Calculated results with some random noise added

Crystal, Space group, Case, Theory, Remark, Result
α-Al2O3, R-3c, Ge_Al-La_Al complex, approximate HSE06, -, binding energy associated with Ge_Al(+1) + La_Al(0) → Ge_Al–La_Al(+1) 0.14 eV
ferroelectric orthorhombic HfO2, -, nearest-neighbour configuration of one O atom in an interstitial position and F substituting for O, approximate HSE06, the host may rearrange around F_O–O_i(+2); the host may rearrange around O_i(+2), binding energy (positive if they attract) (Fermi level at the host's own trapped hole's level) -0.84 eV
hexagonal GaN, -, substitutional Ca on the Ga sublattice beside a Be_Ga substitution, approximate HSE06, -, "binding energy, neutral complex from neutral partners 1.05 eV"